Estimates, from a fitted model

For each compound: ML-estimated fundamental band gap [eV]; ML-estimated shear modulus [GPa]
PdSiS2.1Se0.9 | 1.8 12.4
Rb2Nd2B10Pb2O21 | 3.5 32.8
ScPtS3 | 1.2 29.9
BaAg1.8Tl0.2GeS4 (I-42m) | 2.1 17.7
Ag3SeBr0.3I0.7 (Pm-3m) | 0.9 11.3
DyLiS2 | 3.4 31.8
K2FeW3Se8 | 0.64 16.5
Fe1.99Co0.01O3 | 2.2 81
SnNF | 2.6 68
Ge0.5Sn0.5S | 1.4 20.6
Cs2Cd0.21Hg5.79S7 | 1.6 13.4
Cd2P3AsSi2 | 2.1 38.7
Sn0.49Ca0.51S | 1.6 27.6
Y3Si2Cl5S6 | 3.5 13.8
Cs2DyBr6 | 4.4 6.5
K4ZnW2.94Mo0.06O12 | 4.3 19.5